Estimated by a model fitted to DFT

Q: What does estimated HSE06 give for a single Sn atom replacing Zn next to the S-on-O substitution in wurtzite ZnO (remark: shallow levels aren't counted)?
A: The +1/0 level, VBM-referenced is 2.46 eV.

Q: What does ML-predicted HSE06 give for a nearest-neighbor pair of a V_Si vacancy and substitutional Sn on the Si sublattice in sinoite (Si2N2O) (remark: shallow levels aren't counted)?
A: The transition level above valence band (-2/-3) is 4 eV.

Q: What does ML-predicted HSE06 give for a complex of a scandium atom occupying an aluminum site and a hydrogen interstitial in θ-Al2O3 (remark: shallow levels aren't counted)?
A: The location of ε(+1/-1) above the valence band edge is 4.2 eV.

Q: What does ML-estimated r2SCAN give for interstitially diffusing Re carrying total charge +2 in monoclinic ZrO2?
A: The migration enthalpy is 3.09 eV.

Q: What does ML-estimated HSE06 give for Fe substituting for Si next to interstitial H in hafnon, HfSiO4?
A: The fixed-charge binding energy for Fe_Si(-1) + H_i(+1) → Fe_Si–H_i(0) is 0.88 eV.

Q: What does ML-predicted HSE06 give for Be on In's site next to interstitial Co in InGaZnO4 (space group P2/m) (an ordered alloy)?
A: The binding energy for all-neutral constituents is 3.25 eV.

Q: What does ML-HSE06 give for a complex of Nb in place of one Cd atom and substitutional O on the Te sublattice in zinc-blende CdTe?
A: The binding energy (positive if they attract) (Nb_Cd(0) + O_Te(0) → Nb_Cd–O_Te(0)) is 0.18 eV.

Q: What does surrogate HSE06 give for the As-on-C substitution directly beside a single Te atom replacing Si in 4H-SiC (remark: shallow levels aren't counted)?
A: The transition level above valence band (+1/0) is 3.04 eV.

Q: What does estimated HSE06 give for a Cd_Ge substitution paired with Cd at a Ge site in argutite (GeO2)?
A: The binding energy (attraction positive) for Cd_Ge(-2) + Cd_Ge(-1) → Cd_Ge–Cd_Ge(-3) is -0.34 eV.

Task: estimate the ML-estimated HSE06 result for a H interstitial beside a Cr interstitial in zinc-blende ZnS.
Answer: binding energy in the neutral charge state 1.92 eV

Task: estimate the surrogate HSE06 result for C on O's site next to interstitial Co in bixbyite In2O3.
Answer: binding energy (attraction positive) for C_O(+5) + Co_i(+2) → C_O–Co_i(+7) -2.76 eV

Q: What does surrogate HSE06 give for Na at an interstitial site as a nearest neighbour of one Co atom in an interstitial position in diamond cubic Si (space group Fd-3m)?
A: The charge-conserving binding energy for Co_i(0) + Na_i(+1) + e⁻ → Co_i–Na_i(0) is 0.23 eV.

Task: estimate the surrogate HSE06 result for the La_Zn-S_Te pair in zinc-blende ZnTe.
Answer: fixed-charge binding energy for La_Zn(+1) + S_Te(0) → La_Zn–S_Te(+1) 0.33 eV

Q: What does surrogate r2SCAN give for Co on interstitial sites carrying total charge +3 in Y2O3 (space group Ia-3) (bixbyite)?
A: The hopping barrier for long-range diffusion is 1.54 eV.

Q: What does ML-predicted HSE06 give for the In_Si-Na_Si pair in β-Si3N4 (remark: shallow levels aren't counted)?
A: The ε(-3/-4) measured down from the conduction band edge is 2.44 eV.

Q: What does ML-estimated HSE06 give for a complex of a V_Hf vacancy and an extra, interstitial nitrogen atom in monoclinic HfO2?
A: The binding energy for E_F pinned at the host's own trapped hole's level is 2.82 eV.

Task: estimate the estimated HSE06 result for the Al_Ge-Fe_Ge pair in germanium.
Answer: binding energy of the complex formed via Al_Ge(-1) + Fe_Ge(0) + h⁺ → Al_Ge–Fe_Ge(0) 0.08 eV

Q: What does ML-HSE06 give for Hf substituting for Sn as a nearest neighbour of the N_O substitutional defect in litharge-type SnO?
A: The neutral binding energy is 0.22 eV.

Task: estimate the ML-estimated DFT-r2SCAN result for the vanadium–vacancy pair moving on the N sublattice in rock-salt ZrN (space group Fm-3m).
Answer: migration barrier 4.05 eV

Q: What does ML-predicted HSE06 give for As on the In site next to a C_P substitution in zinc-blende InP (remark: shallow levels aren't counted)?
A: The ε(+1/0) − E_V is 0.98 eV.

Task: estimate the ML-estimated HSE06 result for one Ni atom in place of a host Ga atom next to P at a site normally held by O in β-Ga2O3 (remark: shallow levels aren't counted).
Answer: thermodynamic charge transition level (-1/-2) from the valence band 3.31 eV

Task: estimate the ML-HSE06 result for the Cu_i defect with Pt occupying one C site as its nearest neighbour in diamond.
Answer: stabilization energy of the pair in Pt_C(-1) + Cu_i(0) → Pt_C–Cu_i(-1) 3.24 eV

Q: What does estimated HSE06 give for Si substituting for Ga with the Ag_Ga substitutional defect as its nearest neighbour in wurtzite GaN (space group P63mc)?
A: The binding energy for Ag_Ga(-1) + Si_Ga(+1) → Ag_Ga–Si_Ga(0) is 0.75 eV.

Q: What does surrogate HSE06 give for the C_O substitutional defect directly beside Mo at a site normally held by Sn in rutile SnO2 (remark: shallow levels aren't counted)?
A: The +6/+4 transition level relative to the CBM (downward) is 2.01 eV.